Predictions of a model fitted to DFT for known or invented materials (not simulated directly).

Mg3AgTi (space group Cmcm) by ML-DFT-r2SCAN -> E_f 0.0 eV/atom